Estimated by a model fitted to DFT

We ran ML-r²SCAN+rVV10 on TaO<sub>2</sub> (101) deposited on Cr<sub>3</sub>C (010) and found that its work per unit area to separate the interface into two free surfaces is 3.2 J/m^2.

We ran ML-r²SCAN+rVV10 on Pm (0001) deposited on Nb<sub>3</sub>Te (100) and found that its work per unit area to separate the interface into two free surfaces is 2.82 J/m^2.

We ran ML-r²SCAN+rVV10 on Pm-3m Pd3Sn(100) on C2/c Cu6Sn5(110) and found that its work per unit area to separate the interface into two free surfaces is 3.18 J/m^2.

When Fm-3m ScB12(110) on Pm-3m LuMg(110) is calculated with ML-r²SCAN+rVV10, the work per unit area to separate the interface into two free surfaces is 4.47 J/m^2.

We ran ML-r²SCAN+rVV10 on an Ag (111) coating on YF<sub>3</sub> (010) (β-YF3 structure) (remark: this method failed a lab check: a work of adhesion's change between two substrates) and found that its reversible work per unit area to separate the interface into two free surfaces is 0.39 J/m^2.

We ran ML-r²SCAN+rVV10 on TaTe<sub>2</sub> (20-1) deposited on PdF<sub>4</sub> (010) (remark: this method failed a lab check: work of separation) and found that its work per unit area to separate the interface into two free surfaces is 1.06 J/m^2.

We ran ML-r²SCAN+rVV10 on As<sub>2</sub>Te<sub>3</sub> (001) deposited on Sb<sub>2</sub>Se<sub>3</sub> (100) and found that its work per unit area to separate the interface into two free surfaces is 0.22 J/m^2.

We ran ML-r²SCAN+rVV10 on CuAu (101) deposited on Ag<sub>3</sub>Sn (021) and found that its work per unit area to separate the interface into two free surfaces is 1.95 J/m^2.

When TaO<sub>2</sub> (110) deposited on MgB<sub>2</sub> (10-11) is calculated with ML-r²SCAN+rVV10, the work per unit area to separate the interface into two free surfaces is 1.71 J/m^2.

We ran ML-r²SCAN+rVV10 on Im-3m Na(111) on P63/mmc ScAl3C3(0001) (remark: this method failed a lab check: work of separation) and found that its work per unit area to separate the interface into two free surfaces is 1.37 J/m^2.

When InTe (111) deposited on Ta<sub>2</sub>C (0001) is calculated with ML-r²SCAN+rVV10, the work per unit area to separate the interface into two free surfaces is 2.48 J/m^2.

We ran ML-r²SCAN+rVV10 on a La (001) coating on V-terminated V<sub>3</sub>Si (001) (A15 structure) (remark: this method has passed no lab check, and failed one on pairs that react) and found that its reversible work per unit area to separate the interface into two free surfaces is 2.72 J/m^2.

When NiAl(110) on ZrN(110) (rock salt structure) is calculated with ML-r²SCAN+rVV10 (remark: this method has passed no lab check, and failed one on pairs that react), the reversible work per unit area to separate the interface into two free surfaces is 2.88 J/m^2.

When CaTe (100) deposited on cubic C (100) is calculated with ML-r²SCAN+rVV10, the work per unit area to separate the interface into two free surfaces is 1.16 J/m^2.

We ran ML-r²SCAN+rVV10 on a Zr (0001) coating on V-terminated V<sub>3</sub>Si (001) (A15 structure) (remark: this method has passed no lab check, and failed one on pairs that react) and found that its reversible work per unit area to separate the interface into two free surfaces is 3.96 J/m^2.

When CoSi (110) deposited on BeO (10-10) is calculated with ML-r²SCAN+rVV10 (remark: this method failed a lab check: work of separation), the work per unit area to separate the interface into two free surfaces is 0.9 J/m^2.

When Fddd RuAl2(001) on P-3m1 AgScSe2(10-12) is calculated with ML-r²SCAN+rVV10, the work per unit area to separate the interface into two free surfaces is 1.39 J/m^2.

When CoGe<sub>2</sub> (110) deposited on PdAs<sub>2</sub> (110) is calculated with ML-r²SCAN+rVV10, the work per unit area to separate the interface into two free surfaces is 2.46 J/m^2.

When P6/mmm LaGa2(10-11) on P63/mmc Hf(0001) is calculated with ML-r²SCAN+rVV10, the work per unit area to separate the interface into two free surfaces is 2.83 J/m^2.

We ran ML-r²SCAN+rVV10 on CaAg (001) deposited on LiO (0001) (remark: this method failed a lab check: work of separation) and found that its work per unit area to separate the interface into two free surfaces is 3.7 J/m^2.

When NbSe<sub>2</sub> (0001) deposited on 6H SiC (0001)A is calculated with ML-r²SCAN+rVV10 (remark: this method failed a lab check: work of separation), the work per unit area to separate the interface into two free surfaces is 1.47 J/m^2.

We ran ML-r²SCAN+rVV10 on Gd<sub>2</sub>BiO<sub>2</sub> (001) deposited on SrSe (100) (remark: this method failed a lab check: work of separation) and found that its work per unit area to separate the interface into two free surfaces is 0.9 J/m^2.

We ran ML-r²SCAN+rVV10 on Cd (10-11) deposited on Li<sub>3</sub>Sb (111) (remark: this method failed a lab check: work of separation) and found that its work per unit area to separate the interface into two free surfaces is 0.83 J/m^2.

When NdHg (100) deposited on BaMoO<sub>4</sub> (001) is calculated with ML-r²SCAN+rVV10 (remark: this method failed a lab check: work of separation), the work per unit area to separate the interface into two free surfaces is 1.42 J/m^2.

When Fm-3m Pd(111) on Fm-3m CaF2(111) is calculated with ML-r²SCAN+rVV10 (remark: this method failed a lab check: work of separation), the work per unit area to separate the interface into two free surfaces is 0.55 J/m^2.

When CoCr<sub>2</sub>O<sub>4</sub> (100) deposited on BaTe<sub>3</sub> (001) is calculated with ML-r²SCAN+rVV10, the work per unit area to separate the interface into two free surfaces is 1.34 J/m^2.

When IrAs<sub>3</sub> (100) deposited on LaSeF (10-10) is calculated with ML-r²SCAN+rVV10, the work per unit area to separate the interface into two free surfaces is 0.51 J/m^2.

When Cmcm Pd3Te2(010) on Fm-3m Au(100) is calculated with ML-r²SCAN+rVV10, the work per unit area to separate the interface into two free surfaces is 1.99 J/m^2.

We ran ML-r²SCAN+rVV10 on LaSe (100) deposited on Be (0001) and found that its work per unit area to separate the interface into two free surfaces is 1.77 J/m^2.

We ran ML-r²SCAN+rVV10 on Hf<sub>3</sub>Te<sub>2</sub> (001) deposited on ZnIn<sub>2</sub>Se<sub>4</sub> (100) (remark: this method failed a lab check: work of separation) and found that its work per unit area to separate the interface into two free surfaces is 0.23 J/m^2.

When I4/mcm Pt3Ge(112) on P-4m2 Ga2AsP(112) [zincblende (110)] is calculated with ML-r²SCAN+rVV10 (remark: this method failed a lab check: work of separation), the work per unit area to separate the interface into two free surfaces is 2.02 J/m^2.

We ran ML-r²SCAN+rVV10 on PdTe (0001) deposited on HfSiS (001) and found that its work per unit area to separate the interface into two free surfaces is 0.91 J/m^2.